ML estimates for materials that may not exist:

Within ML-r2SCAN meta-GGA, Al5Sb2PSe3 (C2/c) (at 300 K) is found to have an isochoric heat capacity of 1.39 MJ/(m³ K).
Within ML-HSE06 hybrid DFT, Cs2PbHf2O6 (P21/c) is found to have a predicted least direct gap of 4.35 eV.
Within ML-r2SCAN+U, Ag2Cu3O4 (C2/m) (at 300 K) is found to have a lattice thermal diffusivity of 1.91 mm²/s.
C₄H₂₀B₂₀Tl₄ (P-1) was studied in ML-r2SCAN+SOC, where its conduction spin splitting equals 0.0 meV.
Mg₁₀Si₄Sn₆P₁₅N₅ (C2) was studied in ML-r2SCAN meta-GGA, where its elastic constant (C12) equals 54 GPa.
Within ML-r2SCAN shifted to the HSE06 gap, NaAgTiF₆ (P-31c) is found to have a refractive index at 589 nm (along c) of 1.59.
Within ML-r2SCAN meta-GGA, Ti₅AlGaFe (I4/mmm) is found to have a spin polarisation of current of 8 %.
Within ML-r2SCAN meta-GGA, V₆MoNi (Cmmm) is found to have an interband ε2 (5 eV) of 10.0.
Sc₂ZnCdCu₈ (F-43m) was studied in ML-r2SCAN meta-GGA, where its states at the Fermi level equals 0.548 per eV per atom.
Within ML-r2SCAN meta-GGA, La₁₂YAl₃Cu₅Pt₅ (Immm) is found to have an interband ε2 (3 eV) of 9.0.
Within ML-r2SCAN meta-GGA, La₃CuGeSe₇ (P6₃) (temp. 300 K) is found to have a tunnelling percent of conductivity of 9.8.
Within ML-r2SCAN meta-GGA, Zr₆GaTe₂ (P-62m) is found to have a rms Fermi velocity of 2.19 ×10⁵ m/s.
ZrCu₂Mo₅O₁₁ (C2/m) was studied in ML-r2SCAN meta-GGA, where its resistivity times mean free path equals 78 ×10⁻¹⁶ Ω m².
Within ML-r2SCAN meta-GGA, FePt6Cu (Fm-3m) is found to have a largest atomic moment of 3.57 μB.
Within ML-r2SCAN meta-GGA, SrInSnSe₃ (Cmce) is found to have a vibrational free energy (200 K) of -19.3 meV/atom.
Within ML-r2SCAN meta-GGA, Hf₂ScTiNi₅Ir₃ (Cmc2₁) is found to have a mean sound speed of 2.86 km/s.